## LiHf6S12 (space group C2/m, No. 12)
ML-DFT-r2SCAN results
G: 24 GPa

## β-Al0.25In0.5Ga1.25O3/β-Y2O3 heterostructure, strained to β-Al0.75In0.5Ga0.75O3 (010)
an ML model of a dielectric-dependent hybrid + SOC results
remark: this method failed a lab check
valence-band offset (β-Al0.25In0.5Ga1.25O3 minus β-Y2O3): 0.1 eV

## Ca8Hf7TiCu16S32 (space group C2, No. 5)
ML-DFT-HSE06 results
high-frequency dielectric constant ε_∞: 6.1

## In0.125Al0.6875Ga0.1875As/AlxGa1−xAs (x = 0.4375) heterostructure, strained to GaAs (001)
ML-HSE06 + SOC results
remark: this method failed a lab check
conduction-band offset (Al0.4375Ga0.5625As minus In0.125Al0.6875Ga0.1875As): 0.1 eV

## BeAl2Te4 (space group I-4, No. 82)
ML-DFT-HSE06 results
estimated band gap: 2.3 eV

## copper(100)/Ag2BaSnS4(001) stack
ML-r²SCAN+rVV10 with HSE06 band edges results
remark: this method failed a lab check
n-SBH: 0.8 eV

## Lu3ScO6 (space group R-3, No. 148), Lu_i
ML-DD-RSH-CAM results
remark: further charges may be stable
(0/−) level relative to the valence band maximum: 7.0 eV

## La0.5Y0.5Al0.75In0.25O3/BaHfxSn1−xO3 (x = 0.75) heterostructure, strained to KTaO3 (001)
an ML model of a dielectric-dependent hybrid + SOC results
remark: this method failed a lab check
conduction-band offset (BaHf0.75Sn0.25O3 minus La0.5Y0.5Al0.75In0.25O3): -0.6 eV

## Fe0.53B0.33Al0.14 amorphous alloy
ML-DFT-r2SCAN results
remark: a learned potential made the glass; the modulus is about 15% above a fully relaxed glass's
Young's modulus E: 199 GPa

## Mg3Al2Ga2Sn2Au6 (space group C2/m, No. 12)
ML-DFT-r2SCAN results
free-carrier plasma frequency: 5.8 eV

## GdThTe6(100) surface (space group Amm2, No. 38)
ML-r²SCAN+rVV10 results
work function Φ: 4.9 eV

## ScMgIrZn (space group Fm-3m, No. 225)
ML-DFT-r2SCAN results
free-carrier plasma frequency: 5.6 eV

## YGa7N8 (space group Cm), interstitial K
an ML model of the study of a defect (r²SCAN, against HSE06's band edges, with one trapped carrier's self-interaction removed) results
remark: further charges may be stable
defect formation energy at mid-gap under the most favorable growth conditions: 6.1 eV

## Lu3CuO5(11-22) surface (space group P6_3/mcm, No. 193), from the bulk band edges
ML-DFT-r2SCAN results
valence band maximum below the vacuum level: 4.5 eV

## Ba2RuO5 (space group I4mm, No. 107)
ML-DFT-r2SCAN results
G: 22 GPa

## amorphous Sb42Zr8Te32S18
ML-DFT-r2SCAN results
remark: a learned potential made the glass
static relative permittivity: 37

## ZrVO4 (space group Pca2_1, No. 29)
ML-r²SCAN+U results
G: 91 GPa

## Fm-3m LiBr(100) on Cmcm ZrSi2(021)
ML-r²SCAN+rVV10 results
remark: this method failed a lab check
separation work: 0.3 J/m2

## Al2SbAs (space group P-4m2, No. 115)
ML-r²SCAN+rVV10 results
mean linear CTE at 300 K: 4 10⁻⁶/K

## Ta3BeB3 (space group Cmcm, No. 63)
ML-DFT-r2SCAN results
enthalpy of formation: -0.8 eV per atom

## SrAcYO4 (space group Pmc2_1, No. 26)
ML-DFT-r2SCAN results
estimated band gap: 4.1 eV

## copper(100)/lithium oxide (111) stack
ML-r²SCAN+rVV10 with HSE06 band edges results
remark: this method failed a lab check
n-SBH: 4.4 eV

## amorphous tin zirconium oxynitride (Sn0.62Zr0.38O1.217N0.522)
ML-r²SCAN with HSE06's shift results
remark: a learned potential made the glass; this method failed a lab check
estimated Tauc optical gap: 2.7 eV

## MnYCr2O8 (space group F222, No. 22)
ML-r²SCAN+U results
average electron effective mass: 4 m_0